# Estimates from a network trained on simulations for possibly hypothetical materials (not calculations)

Task: estimate the ML model of a dielectric-dependent hybrid with spin–orbit coupling result for Ca0.5Pb0.5TiO3/Sr0.5Pb0.5Sn0.75Ge0.25O3 on SrTiO3(001) (remark: this method failed a lab check).
Answer: conduction band step from Ca0.5Pb0.5TiO3 to Sr0.5Pb0.5Sn0.75Ge0.25O3 -0.12 eV

Q: What does an ML model of a dielectric-dependent hybrid with spin–orbit coupling give for the LaSc0.25Al0.75O3/KNb0.5Ta0.5O3 interface grown on PbHf0.75Ti0.25O3(001) (remark: this method failed a lab check)?
A: The conduction band step from LaAl0.75Sc0.25O3 to KTa0.5Nb0.5O3 is -2.59 eV.